compound & symmetry & theory & remark & highest-frequency Γ mode without LO–TO splitting [cm^-1] \\
\hline
CaGaSbO5 & C2/c & ML-r2SCAN & without LO-TO splitting & 820 \\